SrPb2(CO3)2F2 [R-3m] by ML-r2SCAN shifted to the HSE06 gap with spin–orbit coupling => Δn (long-wavelength limit) 0.176
Bi$_2$Au$_3$K$_2$Cs [R$\bar{3}$m] by ML-r2SCAN+rVV10 shifted to the HSE06 gap => Δn (long-wavelength limit) 0.090
CdPb$_2$O$_2$Br$_2$ [C2/m] by ML-r2SCAN+rVV10 shifted to the HSE06 gap => Δn (long-wavelength limit) 0.079
Li6ZnSi3Ge4 [P63mc] by ML-r2SCAN shifted to the HSE06 gap => Δn (long-wavelength limit) 0.240